# Approximate values from a learned model

ML-HSE run on NiTiMoO6 (space group C2/c) finished: electronic permittivity = 5.64
ML-r²SCAN run on Be3GaPSe3 (space group Pmc21) finished: electronic permittivity by r2SCAN = 6.45
ML-r²SCAN run on Li3Ag(NO3)4 (space group R32) finished: electronic permittivity = 2.71
ML-r²SCAN run on Ra2PoO4 (space group I4/mmm) finished: electronic permittivity = 6.58
ML-HSE run on GeNb2O6 (space group Cc) finished: electronic permittivity = 5.38
ML-r²SCAN run on Sr3Nb2O8 (space group C2/c) finished: electronic permittivity = 3.51
ML-r²SCAN run on LaF3 (space group P63/mmc) finished: electronic permittivity = 2.77
ML-r²SCAN run on Mg2Ti3O8 (space group C2/m) finished: electronic permittivity by r2SCAN = 4.58
ML-HSE run on CsGdMgSe3 (space group Cmcm) finished: electronic permittivity = 4.50
ML-HSE run on RbAgBi6O10 (space group P2_12_12_1) finished: electronic permittivity = 4.72
ML-HSE run on CaMg2(PO4)2 (space group R32) finished: electronic permittivity = 2.51
ML-r²SCAN run on zinc phosphate (space group Cmce) finished: electronic permittivity by r2SCAN = 3.04
ML-r²SCAN+U and HSE06 run on Al2VO5 (space group Cmcm) finished: electronic permittivity = 3.97
ML-HSE run on SrAgTiTaO6 (space group F-43m) finished: electronic permittivity = 5.24
ML-HSE run on Sr3Al2N4 (space group Pm-3m) finished: electronic permittivity = 4.93
ML-HSE run on ZnCaAs2O7 (space group P-1) finished: electronic permittivity = 3.11